Estimates for ideal, clean interfaces

At the ML-predicted r2SCAN+rVV10 level, Ag(100) grown on NdSF(001) (remark: this method failed a lab check: work of separation) shows a work of separation of 1 J/m².
According to ML-predicted r2SCAN+rVV10, TaS₂(0001) grown on TlBr(100) (remark: this method failed a lab check: work of separation) has a work of separation of 0.3 J/m².
According to ML-predicted r2SCAN+rVV10, Pm-3m SrTl(111) on P41212 SiO2(101) (remark: this method failed a lab check: work of separation) has a work of separation of 2.41 J/m².
At the ML-predicted r2SCAN+rVV10 level, I4/mmm TiAl3(112) on I4/mcm Pt3Ge(112) shows a work of separation of 3.92 J/m².